Estimates from a network trained on simulations for known or invented materials

[ML-r2SCAN meta-GGA] GeS2Sr [Pm]: highest shear-mode piezoelectric charge coefficient = 17.0 pC/N
[ML-r²SCAN+rVV10 and r²SCAN] Au3PSe4 [Pmn21]: highest shear-mode piezoelectric charge coefficient = 15.9 pC/N
[ML-r²SCAN and HSE06] Gd3InLi2MgPdS9 [P63]: highest shear-mode piezoelectric charge coefficient = 9.5 pC/N
[ML-r2SCAN meta-GGA] O12P3TaTi [R3c]: highest shear-mode piezoelectric charge coefficient = 1.72 pC/N
[ML-r2SCAN meta-GGA] Ag2CdSe4Si [Pmn21]: highest shear-mode piezoelectric charge coefficient = 15.6 pC/N
[ML-r2SCAN meta-GGA] Mg2ZnWN4 [I-42m]: highest shear-mode piezoelectric charge coefficient = 5.0 pC/N
[ML-r2SCAN meta-GGA] Sn2(TaO4)Cl [Ama2]: highest shear-mode piezoelectric charge coefficient = 37 pC/N
[ML-r2SCAN meta-GGA] CdLi2SiTe4 [I-42m]: highest shear-mode piezoelectric charge coefficient = 6.6 pC/N
[ML-r²SCAN+rVV10 and r²SCAN] Cs2Sb2 [P-62m]: highest shear-mode piezoelectric charge coefficient = 10.7 pC/N
[ML-r²SCAN+rVV10 and r²SCAN] AlBa2S5Y [Cmc21]: highest shear-mode piezoelectric charge coefficient = 7.6 pC/N
[ML-r²SCAN+rVV10 and r²SCAN] CaIn2Te4 [I-4]: highest shear-mode piezoelectric charge coefficient = 49 pC/N
[ML-r²SCAN+rVV10 and HSE06] CsCuBr3 [P6122]: highest shear-mode piezoelectric charge coefficient = 1.94 pC/N
[ML-r2SCAN meta-GGA] Cd16PdTe15 [I-43m]: highest shear-mode piezoelectric charge coefficient = 4.7 pC/N
[ML-PBEsol+U] MoO9Pb2Ta [P1]: highest shear-mode piezoelectric charge coefficient = 34 pC/N
[ML-r2SCAN meta-GGA] MgO3Sb [R3]: highest shear-mode piezoelectric charge coefficient = 9.7 pC/N
[ML-r²SCAN and HSE06] GdHoS3 [Cm]: highest shear-mode piezoelectric charge coefficient = 10.6 pC/N
[ML-r²SCAN+rVV10 and r²SCAN] Ga4Te9Tl2 [Cmm2]: highest shear-mode piezoelectric charge coefficient = 29.3 pC/N
[ML-r2SCAN meta-GGA] Cu2HgS3SeTi [Cm]: highest shear-mode piezoelectric charge coefficient = 17.3 pC/N
[ML-r2SCAN meta-GGA] MgOSSr [P63mc]: highest shear-mode piezoelectric charge coefficient = 14.2 pC/N
[ML-r2SCAN meta-GGA] CuNbO4Tl2 [P1]: highest shear-mode piezoelectric charge coefficient = 42 pC/N
[ML-r²SCAN+rVV10 and r²SCAN] AgSc5Se8 [P-42m]: highest shear-mode piezoelectric charge coefficient = 5.3 pC/N
[ML-r2SCAN meta-GGA] MgN4SrTi2 [P4mm]: highest shear-mode piezoelectric charge coefficient = 17.5 pC/N
[ML-r2SCAN meta-GGA] As2CdGe [I-42d]: highest shear-mode piezoelectric charge coefficient = 3.07 pC/N
[ML-r²SCAN+rVV10 and r²SCAN] Ba5Sr5Te5Se2O3 [R3m]: highest shear-mode piezoelectric charge coefficient = 4.3 pC/N
[ML-r²SCAN+rVV10 and r²SCAN] InScSe5Sr2 [Cmc21]: highest shear-mode piezoelectric charge coefficient = 8.7 pC/N
[ML-r²SCAN+rVV10 and r²SCAN] BaCdGeSe4 [Ama2]: highest shear-mode piezoelectric charge coefficient = 8.7 pC/N
[ML-r²SCAN+rVV10 and r²SCAN] BaSeSrTe [R3m]: highest shear-mode piezoelectric charge coefficient = 1.78 pC/N
[ML-r2SCAN meta-GGA] LuO4P [P6222]: highest shear-mode piezoelectric charge coefficient = 0.70 pC/N
[ML-r²SCAN+rVV10 and r²SCAN] Br3IO [P212121]: highest shear-mode piezoelectric charge coefficient = 16.3 pC/N
[ML-r²SCAN+U and HSE06] BaCaFe2O5 [Ima2]: highest shear-mode piezoelectric charge coefficient = 10.7 pC/N
[ML-r2SCAN meta-GGA] Be3N4U [Pmn21]: highest shear-mode piezoelectric charge coefficient = 7.5 pC/N
[ML-r2SCAN meta-GGA] BeCdSi2P4 [I-4]: highest shear-mode piezoelectric charge coefficient = 1.33 pC/N